Predictions of a model fitted to DFT for materials that may not exist (not simulated directly).

Q: What does ML-r²SCAN give for Ti<sub>3</sub>Sn<sub>3</sub>As<sub>3</sub>Se<sub>9</sub>O (space group P-3m1)?
A: The wavelength (dip in reflectance) is 483 nm.

Task: estimate the ML-r²SCAN result for Sc<sub>4</sub>Ni<sub>2</sub>IrZn (space group R-3m).
Answer: wavelength (dip in reflectance) 470 nm